Machine-learning estimates, not calculations

alpha-Al2O3, first-neighbour pair formed by the Be interstitial and one Co atom in an interstitial position / estimated HSE06 / binding energy with the Fermi level at the valence band's top: -1.64 eV
zinc-blende GaP [F-43m], extra, interstitial Na atom beside a Te_P substitution / surrogate HSE06 / defect-pair binding energy for Te_P(+1) + Na_i(+1) → Te_P–Na_i(+2): -0.35 eV
wurtzite GaN, Ga_N substitution paired with Li substituting for Ga / ML-estimated HSE06 / charge-conserving binding energy for Ga_N(+3) + Li_Ga(-1) → Ga_N–Li_Ga(+2): 5.4 eV
4H-SiC, one Se atom in place of a host C atom with Mg at a site normally held by Si as its nearest neighbour / ML-predicted HSE06 (remark: shallow levels aren't counted) / location of ε(+2/+1) above the valence band edge: 0.04 eV
rhombohedral YOF, S in interstitial configuration, q = -2 / ML-predicted r2SCAN / hopping barrier for long-range diffusion: 1.57 eV
monoclinic HfO2 [P21/c], B_Hf-In_Hf complex / surrogate HSE06 / pair binding energy (B_Hf(-3) + In_Hf(-1) → B_Hf–In_Hf(-4)): -0.24 eV
h-BN [P63/mmc], nearest-neighbour configuration of one C atom in place of a host N atom and one W atom in place of a host B atom / ML-predicted HSE06 (remark: shallow levels aren't counted) / depth of the +2/+1 level below the CBM: 3.82 eV
HfZrO4 [Pc], complex of Re on the Zr sublattice and a single Al atom replacing Hf at nearest-neighbour separation, an ordered alloy / ML-estimated HSE06 (remark: shallow levels aren't counted) / energy of the +1/0 transition below the conduction band bottom: 2.53 eV
monoclinic ZrO2, Nb in place of one Zr atom next to a Be atom at an interstitial site / ML-predicted HSE06 (remark: shallow levels aren't counted) / transition level above valence band (+3/+2): 3.38 eV
bixbyite Y2O3, one Hf atom in place of a host Y atom adjacent to W at a site normally held by Y / estimated HSE06 / binding energy (positive if they attract) (Hf_Y(+1) + W_Y(-1) → Hf_Y–W_Y(0)): 0.54 eV
Si2N2O [Cmc21], Hf_Si substitutional defect directly beside O on the N sublattice / ML-predicted HSE06 / pair binding energy (Hf_Si(-2) + O_N(-1) → Hf_Si–O_N(-3)): 1.28 eV
In0.5Ga0.5As, with In and Ga in alternate (001) planes (the real alloy is mostly random), Sn occupying one In site in the first coordination shell of substitutional Ta on the In site / ML-estimated HSE06 / neutral binding energy: 0.01 eV
beta-Ga2O3 [C2/m], complex of Mo in place of one Ga atom and Na in place of one Ga atom / ML-HSE06 (remark: shallow levels aren't counted) / CBM-referenced depth of ε(+2/+1): 3.47 eV
cuprite Cu2O, P_O substitutional defect and an interstitial Co atom on neighbouring sites / ML-predicted HSE06 / neutral complex dissociation energy: 1.86 eV
bixbyite In2O3 [Ia-3], F on O's site next to Ni on In's site / ML-HSE06 (remark: shallow levels aren't counted) / thermodynamic charge transition level (+1/0) from the valence band: 0.75 eV
Si-I, Ag on Si's site next to Be on Si's site / surrogate HSE06 / Fermi-level-dependent binding energy at mid-gap: 1.12 eV
InGaZnO4 [P2/m], Li on Zn's site next to W on Zn's site, an ordered alloy / surrogate HSE06 (remark: shallow levels aren't counted) / ε(+2/+1) − E_V: 2.48 eV
zinc-blende InP, complex of substitutional Sc on the In site and substitutional O on the P site at nearest-neighbour separation / estimated HSE06 / binding energy (positive if they attract) (O_P(+1) + Sc_In(0) → O_P–Sc_In(+1)): 0.41 eV
hafnon (HfSiO4), B substituting for Hf paired with In occupying one Si site at nearest-neighbour distance / ML-HSE06 / binding energy for B_Hf(+1) + In_Si(0) → B_Hf–In_Si(+1): 1.79 eV
bcc Ta, F_Ta–V_Ta pair / estimated r2SCAN / migration barrier: 1.13 eV
GaSb [F-43m], Ti in interstitial configuration carrying total charge +1, zinc-blende / ML-predicted HSE06 / activation energy for migration: 1.37 eV
SnO [P4/nmm], interstitial arsenic diffusion, tetragonal, charge +5 / ML-HSE06 / kinetic barrier to long-range diffusion: 1.37 eV
alpha-quartz SiO2, Ca on Si's site next to Li on Si's site / ML-estimated HSE06 / energy gain upon Ca_Si(-2) + Li_Si(-1) → Ca_Si–Li_Si(-3): 0.45 eV
hexagonal La2O3, Cl_i-Li_i pair / ML-predicted HSE06 / binding energy of the neutral pair: 2.79 eV
Al1 N1, interstitial vanadium diffusion, q = 0 / estimated DFT-HSE06 / migration barrier: 2.02 eV
bulk 2H-MoS2, Al-on-Mo substitution with Ti at a site normally held by Mo as its nearest neighbour / ML-estimated HSE06 (remark: shallow levels aren't counted) / (-1/-2) level measured from the valence band maximum: 0.42 eV
cubic CeO2, single Ta atom replacing Ce paired with Al on the Ce sublattice at nearest-neighbour distance / surrogate HSE06 (remark: shallow levels aren't counted) / distance of the +2/+1 level below the conduction band: 2.71 eV
rutile SnO2, substitutional Re on the Sn sublattice paired with a F_i interstitial / ML-predicted HSE06 (remark: shallow levels aren't counted) / +2/+1 ionization level above the VBM: 1.99 eV
BAs, Ge(i)(0), zinc-blende / estimated HSE06 / hopping barrier for long-range diffusion: 1.41 eV
zinc-blende ZnSe, one Ni atom in an interstitial position immediately neighbouring the Ni_i defect / ML-predicted HSE06 / charge-neutral pair binding energy: 0.26 eV
GeO2 [P3121], vanadium migration by the interstitial mechanism, α-quartz, charge +3 / estimated DFT-r2SCAN / migration barrier: 0.9 eV
zinc-blende ZnTe, La on the Zn sublattice and a single K interstitial on neighbouring sites / ML-estimated HSE06 / binding energy (positive if they attract) (between neutral defects): -0.08 eV